These calculated values have been blurred a little, so none is exact

monoclinic O$_{2}$Zr [No. 14], fluorine–fluorine defect pair (F$_{\mathrm{O}}$–F$_{\mathrm{O}}$)
functional: approximate HSE06
binding energy (positive if they attract) (between neutral defects): -0.09 eV

corundum (Al$_{2}$O$_{3}$), magnesium–vacancy defect pair (Mg$_{\mathrm{Al}}$–Vac$_{\mathrm{Al}}$)
functional: approximate HSE06
remark: Mg_Al–v_Al can rearrange into a lower defect; v_Al can rearrange into a lower defect
binding energy (positive if they attract) (Mg_Al(-1) + v_Al(0) → Mg_Al–v_Al(-1)): 0.5 eV

zinc-blende Si$_{0.5}$Ge$_{0.5}$ [No. 216], phosphorus–hydrogen defect pair (P$_{\mathrm{Si}}$–H$_{\mathrm{i}}$), chemically ordered alloy
functional: approximate HSE06
remark: P_Si(+1) can rearrange into a lower defect
binding energy (positive if they attract) (between neutral defects): 1.2 eV

Si, phosphorus–antimony defect pair (P$_{\mathrm{Si}}$–Sb$_{\mathrm{Si}}$)
functional: approximate HSE06
binding energy (positive if they attract) (P_Si(+1) + Sb_Si(+1) → P_Si–Sb_Si(+2)): -0.47 eV